Learned estimates of DFT results for real and hypothetical materials:

crystal, space group, case, functional, remark, result
"TiS2(0001) on top of Cu2O(111), fit 2", -, -, ML-r²SCAN+rVV10, this method failed a lab check, work of separation 0.89 J/m2
"P-31m Ta2N(0001) on F-43m ZnS(100), fit 2", -, -, ML-r²SCAN+rVV10 with HSE06 band edges, this method failed a lab check, barrier height ΦBn 1.59 eV
AlTi3N5, I-4m2, (105) surface, ML-GGA-PBEsol, -, work function Φ 4.61 eV
monolayer PdS2 on Co(0001), -, -, ML-r²SCAN+rVV10, -, energy per unit area to separate the interface into unrelaxed slabs 2.22 J/m2